NaKSb2Se4 (space group P21/m) by ML-DFT-HSE06 → electronic dielectric constant 8
CdCuAgSiS4 (space group I-4), In substitutional on Cd by ML-DFT-HSE06 (remark: further charges may be stable) → (0/+) CTL above the VBM 1.8 eV
strontium dioxide (space group Pna21) by ML-DFT-r2SCAN → B0 75 GPa
BaPtF6 (space group R-3), (10-14) surface, from the bulk band edges by ML-DFT-r2SCAN → VBM depth below vacuum 8.2 eV
AgSnON (space group Pmc21) by ML-DFT-HSE06 → predicted electronic band gap 1.0 eV
Zn2Ni(PO4)2 (space group P21/c), neutral O vacancy, O-rich by ML-r2SCAN+U → E_f 4.6 eV
BiSc8Y7Te3Se21 (space group Pnma) by ML-r2SCAN, quasi-harmonic to first order → αV/3 at room temperature (r2SCAN) 11 ×10⁻⁶ K⁻¹
elemental antimony (space group Im-3m), dilute solid solution of gold by ML-DFT-r2SCAN → dissolution energy from the elemental solute 0.2 eV
ZrNi2Si2 on AlSb(001) by ML-DFT-r2SCAN → interfacial energy σ 1.1 J m-2
Ga8Ag7TlO16 (space group C2/m) by ML-DFT-r2SCAN → effective mass of a hole (m*h) 1.8 m_0
amorphous CoNbFeB (atomic ratio Co:Nb:Fe:B = 60:8:7:25) by ML-DFT-r2SCAN (remark: a learned potential made the glass) → ρ 8.2 g/cm^3
Al2OsFe2Si3 (space group P-1), P substitutional on Fe by ML-DFT-HSE06 (remark: further charges may be stable) → acceptor ionization energy (−/0) 1.0 eV
amorphous Ga43Sn40Fe17 oxide by ML-r2SCAN+rVV10 (remark: a learned potential made the glass) → per-atom formation energy -1.9 eV per atom
ML TiS3 contacted by Co(10-10) by ML-r2SCAN+rVV10 with HSE06 band edges (remark: this method failed a lab check) → n-type SBH 0.1 eV
interface between largely disordered Tl3Mg and a-SiO2 by ML-DFT-r2SCAN (remark: a learned potential made the glass; this method failed a lab check) → effective work function 3.6 eV
Al9B6Au8N (space group C2) by ML-DFT-r2SCAN → predicted electronic band gap 0.0 eV
Ga5TeI3Br10 (space group C2221) by ML-DD-r2SCANH with spin-orbit coupling → predicted electronic band gap 4.2 eV
amorphous In46Ga40Sn14 oxide by ML-DFT-r2SCAN (remark: a learned potential made the glass) → static dielectric constant 14
SrTe(100) (Fm-3m)/Zr3Al3C5(0001) (P63/mmc) junction by ML-r2SCAN+rVV10 (remark: this method failed a lab check) → ideal work of separation 1.0 J m-2
Zn2Si3O8 (space group P2/c) by ML-r2SCAN, quasi-harmonic to first order → αV/3 at room temperature (r2SCAN) 4 ×10⁻⁶ K⁻¹
Cu8Ga7AlSc6 (space group Immm), (100)-oriented surface by ML-DFT-r2SCAN → electron work function 4.2 eV
In3ScMg2 (space group P4/mmm), (001)-oriented surface by ML-RPBE → RPBE adsorption energy of Cl -2.0 eV
Ru2OsZn5Al7 (space group P63mc), (21-30)-oriented surface by ML-RPBE → RPBE Ead(CH3) 0.6 eV
AcScO3 (space group Pnma), Ac and Sc on each other's sites, charge: 0 by ML-DFT-r2SCAN → formation energy of a pair of neighbouring anti-site defects 4.1 eV
UMg4ON4 (space group I4/m) by ML-DFT-r2SCAN → static dielectric constant ε0 22
Au4Pb2Pd5Ho2 (space group Fm-3m), neutral Ho monovacancy, under holmium-rich conditions by ML-DFT-r2SCAN → E_f 3.9 eV
Gd2PmH2I4Cl3 (space group P-1) by ML-r2SCAN+rVV10 → effective mass of a hole (m*h) 2.1 m_0
Zr3C2 (space group Cmcm), (011)-oriented surface by ML-r2SCAN+rVV10 → electron work function 3.5 eV
Co6ScSi4 (space group P-6m2) by ML-DFT-r2SCAN → shear modulus μ 110 GPa
ScPt3 contact to CdSe(0001) by ML-DFT-r2SCAN → interfacial energy σ 0.6 J m-2
AlN(10-10) (P63mc)/HfSiO4(110) (I41/amd) junction by ML-r2SCAN+rVV10 (remark: this method failed a lab check) → ideal work of separation 1.4 J m-2
Zr2Cu contact to CdTe(110) by ML-DFT-r2SCAN → interfacial energy σ 0.0 J m-2